Ga on P's site in SrP2 (P21/c) (in the growth that favours it most) was studied in ML-r2SCAN with HSE06 band edges (remark: further charges may be stable), where its formation energy with Fermi level in mid gap equals 1.3 eV.
A sulfur dopant on a selenium site (S_Se) in orthorhombic Rb₂Pd₃Se₄ (Fddd) (at the allowed chemical potentials that minimize its formation energy) was studied in ML-r2SCAN+rVV10 with HSE06 band edges (remark: further charges may be stable), where its formation energy with Fermi level in mid gap equals 0.0 eV.
Interstitial F in Ag3InHfO5 (P31m) was studied in an ML model of the study of a defect (r2SCAN, against HSE06's band edges, with one trapped carrier's self-interaction removed) (remark: further charges may be stable), where its defect's formation energy in mid-gap, under the growth that favours it equals 1.3 eV.
A gallium interstitial (Gaᵢ) in trigonal dysprosium(III) oxide (Dy₂O₃) (P3̄m1) (at the allowed chemical potentials that minimize its formation energy) was studied in ML-r2SCAN with HSE06 band edges (remark: further charges may be stable), where its formation energy with Fermi level in mid gap equals 3.4 eV.
A hydrogen interstitial (Hᵢ) in orthorhombic InClF₂ (Imma) (at the allowed chemical potentials that minimize its formation energy) was studied in ML-r2SCAN+rVV10 with HSE06 band edges (remark: further charges may be stable), where its formation energy with Fermi level in mid gap equals 0.2 eV.
Within ML-r2SCAN+rVV10 with HSE06 band edges, a strontium dopant on a silver site (Sr_Ag) in orthorhombic K₂AgAs (Cmcm) (at the allowed chemical potentials that minimize its formation energy) (remark: further charges may be stable) is found to have a formation energy with Fermi level in mid gap of 1.7 eV.
A fluorine dopant on a sulfur site (F_S) in monoclinic Ag₂CdSnSe₃S (Cm) (at the allowed chemical potentials that minimize its formation energy) was studied in ML-r2SCAN+rVV10 with HSE06 band edges (remark: further charges may be stable), where its formation energy with Fermi level in mid gap equals 1.1 eV.
Interstitial N in C9H18N4O2 (P-1) (in the growth that favours it most) was studied in ML-r2SCAN with HSE06 band edges (remark: further charges may be stable), where its formation energy with Fermi level in mid gap equals 3.2 eV.
Within ML-r2SCAN+rVV10 with HSE06 band edges, Ag vacancy in Ag3AsSe4 (Pmn21) (in the growth that favours it most) (remark: further charges may be stable) is found to have a formation energy with Fermi level in mid gap of 0.3 eV.
Within ML-r2SCAN+rVV10 with HSE06 band edges, Co on Ga's site in AgCuInGaTe4 (I-4) (in the growth that favours it most) (remark: further charges may be stable) is found to have a formation energy with Fermi level in mid gap of 0.3 eV.
Te on As's site in InAl3As4 (P-43m) (in the growth that favours it most) was studied in ML-r2SCAN with HSE06 band edges (remark: further charges may be stable), where its formation energy with Fermi level in mid gap equals 0.5 eV.
Within ML-r2SCAN with HSE06 band edges, a carbon dopant on an oxygen site (C_O) in tetragonal Sr₃GeO₅ (P4/ncc) (at the allowed chemical potentials that minimize its formation energy) (remark: further charges may be stable) is found to have a formation energy with Fermi level in mid gap of 4.1 eV.
Within ML-r2SCAN with HSE06 band edges, a magnesium dopant on an yttrium site (Mg_Y) in cubic ZnY₂O₄ (Fd3̄m) (at the allowed chemical potentials that minimize its formation energy) (remark: further charges may be stable) is found to have a formation energy with Fermi level in mid gap of 0.3 eV.
Within ML-r2SCAN with HSE06 band edges, an antimony monovacancy (V_Sb) in triclinic Al₅Sb₃As₂O₂₀ (P1̄) (at the allowed chemical potentials that minimize its formation energy) (remark: further charges may be stable) is found to have a formation energy with Fermi level in mid gap of 8.2 eV.
Within an ML model of the study of a defect (r2SCAN, against HSE06's band edges), the sulfur self-interstitial (Sᵢ) in monoclinic AgCrTiS₄ (Cm) (remark: further charges may be stable) is found to have a defect's formation energy in mid-gap, under the growth that favours it of 1.5 eV.
A sulfur dopant on a nitrogen site (S_N) in orthorhombic zinc tin nitride (ZnSnN₂) (Pna2₁) was studied in an ML model of the study of a defect (r2SCAN, against HSE06's band edges) (remark: further charges may be stable), where its defect's formation energy in mid-gap, under the growth that favours it equals 0.7 eV.